Machine-learning estimates, not calculations

Within surrogate r2SCAN+rVV10, hexagonal ZrTe (10-11) on a cubic Al (111) substrate is found to have a work of separation of 2.1 J/m².
orthorhombic TaNi3 (001) on an orthorhombic V2MoO8 (010) substrate was studied in surrogate r2SCAN+rVV10 (remark: this method failed a lab check: work of separation), where its work of separation equals 2.25 J/m².
Within surrogate r2SCAN+rVV10, cubic LaS (100) on a hexagonal Ti2GaC (0001) substrate is found to have a work of separation of 2.05 J/m².
Within surrogate r2SCAN+rVV10, hexagonal Be (0001) on a trigonal Nd2O3 (0001) substrate (remark: this method failed a lab check: work of separation) is found to have a work of separation of 1.41 J/m².
the SrVO3 (110) (cubic perovskite structure)/Zn (0001) interface was studied in surrogate r2SCAN+rVV10 (remark: this method has passed no lab check, and failed one on pairs that react), where its work of separation equals 0.69 J/m².
Within surrogate r2SCAN+rVV10, hexagonal MgB2 (10-11) on an orthorhombic LaYO3 (001) substrate (remark: this method failed a lab check: work of separation) is found to have a work of separation of 1.76 J/m².
Pnma Co2Si(101) on F-43m CdS(111)B was studied in surrogate r2SCAN+rVV10 (remark: this method failed a lab check: work of separation), where its work of separation equals 1.93 J/m².
Within surrogate r2SCAN+rVV10, the TaSi2 (10−11) (C40 structure)/Cr (110) interface (remark: this method has passed no lab check, and failed one on pairs that react) is found to have a work of separation of 4.27 J/m².